Estimated by a model fitted to DFT

| Crystal | Functional | Remark | Interfacial work of separation [J/m²] |
|---|---|---|---|
| BaMoO3(110)/TbNiSb(110) | ML-estimated r²SCAN+rVV10 | this method failed a lab check: work of separation | 1.8 |
| fcc Co(110)/trigonal La2O3(01-11) | ML-estimated r²SCAN+rVV10 | this method failed a lab check: work of separation | 1.23 |
| AuSn(10-10)/TiAlN2(001) [rock salt (100)] | ML-estimated r²SCAN+rVV10 | - | 1.37 |
| Bi3Se4(0001)/PtSe2(0001) | ML-estimated r²SCAN+rVV10 | - | 0.28 |
| CrO2(110)/RuO2(100) | ML-estimated r²SCAN+rVV10 | - | 1.11 |
| V2C(110)/MgSiN2(010) | ML-estimated r²SCAN+rVV10 | this method failed a lab check: work of separation | 3.05 |
| Nb(100)/V3Si(100) | ML-estimated r²SCAN+rVV10 | - | 4.68 |
| CoGa(110)/Bi2Se3(0001) | ML-estimated r²SCAN+rVV10 | this method failed a lab check: work of separation | 0.77 |
| Pnma Ca2GeO4(101) on Pmn21 Ag3PS4(100) | ML-estimated r²SCAN+rVV10 | - | 1.07 |
| YIr2(100)/IrAs3(100) | ML-estimated r²SCAN+rVV10 | this method failed a lab check: work of separation | 2.89 |
| Pt2B(10-10)/Ba3Nb2O8(0001) | ML-estimated r²SCAN+rVV10 | this method failed a lab check: work of separation | 0.57 |
| Ir(111)/HfSi2(101) | ML-estimated r²SCAN+rVV10 | this method has passed no lab check, and failed one on pairs that react | 4.15 |
| Pm-3m CoGa(110) on Pm-3m PrB6(111) | ML-estimated r²SCAN+rVV10 | - | 2.11 |
| Pd(111)/ZrGeO4(103) | ML-estimated r²SCAN+rVV10 | this method failed a lab check: work of separation | 1.44 |
| C2/c CaAl4O7(100) on P21/m In6S7(001) | ML-estimated r²SCAN+rVV10 | - | 0.61 |
| α-W(100)/ScAl3(100) | ML-estimated r²SCAN+rVV10 | - | 4.53 |
| Cmc21 Bi2GeO5(100) on Fm-3m Li2Te(111) | ML-estimated r²SCAN+rVV10 | - | 0.74 |
| TiTe2(0001)/VTc(111) | ML-estimated r²SCAN+rVV10 | - | 1.86 |
| I4/mmm TiGa3(112) on Ibam Ti6Ge5(010) | ML-estimated r²SCAN+rVV10 | - | 2.71 |
| Au(111)/Mo2N(001) | ML-estimated r²SCAN+rVV10 | - | 2.7 |
| V3Si(100)/MoSi2(001) | ML-estimated r²SCAN+rVV10 | - | 4.27 |
| P4/mmm MnAl(001) on P4/nmm LaOBr(001) | ML-estimated r²SCAN+rVV10 | this method failed a lab check: work of separation | 0.39 |
| HoTl(100)/PtGeSe(010) | ML-estimated r²SCAN+rVV10 | this method failed a lab check: work of separation | 2.75 |
| Cmcm YGe(010) on P63/mmc Tm(10-11) | ML-estimated r²SCAN+rVV10 | - | 2.43 |
| VIr3(111)/Hf2Si(001) | ML-estimated r²SCAN+rVV10 | - | 5.18 |
| NiAl(110)/NaBr(100) | ML-estimated r²SCAN+rVV10 | this method failed a lab check: work of separation | 0.34 |
| La2BiO2(101)/SiTe2(01-11) | ML-estimated r²SCAN+rVV10 | - | 1.06 |
| Fm-3m Th(100) on I4/m Hf5Te4(110) | ML-estimated r²SCAN+rVV10 | - | 1.74 |
| P63/mmc Tm(10-10) on P42/nmc ZrO2(100) | ML-estimated r²SCAN+rVV10 | this method failed a lab check: work of separation | 2.11 |
| NbAs(101)/Na(111) | ML-estimated r²SCAN+rVV10 | - | 1.5 |
| TiAl(110)/HfIr3(111) | ML-estimated r²SCAN+rVV10 | - | 4.74 |
| P-3m1 Co2AlSi2(0001) on Pm-3m ThRh3(111) | ML-estimated r²SCAN+rVV10 | - | 3.73 |